A machine-learned model estimated all of the following values to approximate the stated functional; they are not calculations or measurements. Some random noise has been added.

Within surrogate HSE06, the association energy for neutral defects (energy released on pairing) for the Re–Zr complex (Re$_{\mathrm{Ge}}$–Zr$_{\mathrm{i}}$) in α-Ge comes to 2.3 eV.
With exchange and correlation described by surrogate HSE06, the E_bind for neutral pair from neutral constituents (energy released on pairing) for the complex formed by substitutional Ru and substitutional Ca in diamond-cubic Ge is 1.20 eV.
Evaluating the binding energy (positive if they attract) (between neutral defects) for P on Si's site next to interstitial Nb in diamond cubic Si (Fd-3m) with surrogate HSE06 gives about 0.66 eV.
Modelling S on Si's site next to interstitial F in diamond cubic Si (Fd-3m) with surrogate HSE06, one finds that the complex binding energy (energy cost of separating the pair) for neutral pair from neutral constituents is about 1.9 eV.
For the binding energy (positive if they attract) (between neutral defects) for a germanium–ruthenium defect pair (GeSi–RuSi) in Si, the surrogate HSE06 value is about -0.2 eV.
The predicted pairing energy for neutral defects (isolated defects minus complex) for a Sc_Si-Co_i pair in diamond cubic Si, using surrogate HSE06, is 1.4 eV.
Here the trapping energy (energy released when the neutral cluster binds one more neutral interstitial) for a vacancy whose nearest neighbours include one C in silicon-I after capturing the sulfur interstitial is given by surrogate HSE06 as 5.8 eV.
Property: binding energy (positive if they attract) (between neutral defects); system: substitutional vanadium paired with hafnium at an interstitial site in α-Ge; surrogate HSE06 value: 2.1 eV.
Entry for a Cu-for-Ge substitution next to an Al-for-Si substitution in zinc-blende Si<sub>0.5</sub>Ge<sub>0.5</sub> (F-43m, ordered mixed crystal): surrogate HSE06 pairing energy (isolated defects minus complex) for neutral pair from neutral constituents = about 0.47 eV.
Within surrogate HSE06, the E$_b$ (neutral pair from neutral constituents, energy cost of separating the pair) for interstitial Al next to interstitial Ni in zinc-blende SiGe (F-43m, an ordered alloy) comes to 1.13 eV.
As for Ni on Ge's site next to Y on Ge's site in diamond-cubic Ge (Fd-3m), the binding energy (energy released on pairing) for neutral defects with surrogate HSE06 comes out at 2.1 eV.
Surrogate HSE06 predicts the association energy (positive = bound) for neutral pair from neutral constituents for interstitial Cr next to interstitial Na in diamond-cubic Ge (Fd-3m) to be 0.6 eV.
Modelling Nb on Si's site next to interstitial B in diamond cubic Si (Fd-3m) with surrogate HSE06, one finds that the pair binding energy (> 0 is attractive) for neutral pair from neutral constituents is 2.2 eV.
Turning to silicon-I containing interstitial copper attached to a complex of one vacancy and one Sb on adjoining lattice sites (remark: all defects neutral), the surrogate HSE06 interstitial trapping energy amounts to 3.3 eV.
For the complex formed when one oxygen atom in an interstitial position joins a dopant-vacancy complex of composition Si4V in Ge, the interstitial detachment energy (cost of moving the added interstitial far from the cluster, all species neutral) at the surrogate HSE06 level of theory is 3.1 eV.
Next is the defect in diamond cubic silicon made by adding interstitial sulfur to a vacancy decorated with two Mg on adjacent substitutional sites, where surrogate HSE06 puts the interstitial binding energy (relative to the existing neutral cluster and a distant neutral interstitial, positive if bound) at 4.46 eV.
In the case of Cr on Si's site next to Sr on Si's site in zinc-blende SiGe (F-43m, an ordered alloy), the binding energy (positive if they attract) (between neutral defects) from surrogate HSE06 is about 0.7 eV.
As for the Hf_i–Na_i complex in zinc-blende Si0.5Ge0.5 (compositionally ordered alloy), the complex binding energy for neutral pair from neutral constituents (positive means attraction) with surrogate HSE06 comes out at 1.05 eV.
